Estimates, from a fitted model

For each compound: ML-estimated volume per atom V₀ [Å³]; ML-estimated thermal conductivity κ [W m⁻¹ K⁻¹]; ML-estimated modulus of compression [gigapascals]; ML-estimated highest optical mode frequency [cm-1]
P63mc SrCdSO is 21, 2.70, 66, 512
Eu2Zn3Ir is 21, 11.2, 67, 192
Cu2B2WS7 is 18.6, 2.69, 36.5, 826
CeSnCu0.9Ni0.1 is 24, 2.55, 68, 210
Ca2GaAs3N3Cl13 is 27, 0.75, 13.5, 841
CuSe3S is 23, 1.23, 34.5, 384
Ba2ScIrO6 is 13.6, 4.10, 166, 758
Ir4Nd3Ni13 is 14.4, 24.7, 169, 292
LiBe2BO3F2 is 9.6, 4.60, 60, 1458
La2Hf3Ge13Cu3 is 18.3, 14.8, 100, 255
Ag2P2CN2O3F3 is 14.4, 0.73, 19.0, 1883
La12Hf6I17 is 35, 1.66, 28.5, 170
BaMnIn2S5 is 24, 0.97, 45.0, 376
AgC2Cl2O is 18.7, 0.83, 11.8, 1686
Dy2VFe0.98Tl0.02O6 is 11.6, 2.28, 171, 689
Al0.55La0.45N is 13.3, 4.99, 146, 794
NiGeTeO6 is 10.6, 8.2, 160, 761
Pr2BaPtO5 is 15.2, 1.97, 134, 668
Rb2Ge2Te5 is 37, 0.65, 13.8, 260
Cs2Fe2As2O9 is 17.5, 2.72, 39.5, 940
SrSb2Sn2 is 32, 1.71, 41.9, 157
Na8Cu5C2N2Cl4O4 is 17.2, 1.21, 33.9, 1463
KEuMnO3 is 15.1, 3.23, 86, 535
Fm-3m FI is 25, 1.29, 12.5, 402
H8PCu2N4O8F6 is 10.6, 1.35, 19.1, 3109
KLiAl2As2O9 is 13.5, 2.22, 52, 1031
Ni1.5Cu0.5VClO4 is 13.1, 3.08, 74, 882
EuGe3Cu is 19.6, 18.4, 71, 238
FeOCl7 is 26, 1.67, 10.5, 738
K3NbMo3H4O15 is 14.3, 1.34, 28.6, 1830
H2Sn0.959Te0.041I6 is 35, 0.83, 9.3, 1103
Cs5Ti6CuSe27 is 29, 0.64, 19.7, 347